Compound	Space group	Method	Remark	Estimated bandgap energy [eV]
KRbBa3IrTa3O13	Amm2	ML-HSE06	-	2.01
Be₃SSe₂	Cmc2₁, orthorhombic	ML-DD-RSH-CAM with spin-orbit coupling	-	4.49
SrCdAsF	Pmn2₁, orthorhombic	ML-HSE06	-	1.45
CaSi₂S₅O₇	P1, triclinic	ML-HSEsol	-	3.62
BaLa₂HfP₄	P2/m, monoclinic	ML-HSE06	-	0.00
FrRb₂TaTe₂Se₂	I4̄2m, tetragonal	ML-HSE06	-	2.48
Na₂Ta₂TeSeO₁₂	P1̄, triclinic	ML-HSE06	-	4.21
PuIn2Sb	P4/mmm	ML-HSE06	-	0.00
Sc₂BrF	Pmc2₁, orthorhombic	ML-HSE06	-	0.10
Sr₂ZrSi₈O₂₀	I422, tetragonal	ML-HSE06	-	6.73
Ti₄Cu₂O	Fd3̄m, cubic	ML-HSE06	-	0.00
SbScSe2	P2/c	ML-HSE06	-	0.00
K₂ThTe₃	C2/m, monoclinic	ML-HSE06	-	2.64
Sr₂RuH₆	Fm3̄m, cubic	ML-G0W0 with spin-orbit coupling	-	4.21
BaCr₂Si₂AsW	Fmm2, orthorhombic	ML-HSE06	-	0.00
SmTh₅Ag₅Sn₃Pd₄	P3̄m1, trigonal	ML-HSE06	4f levels left out	0.00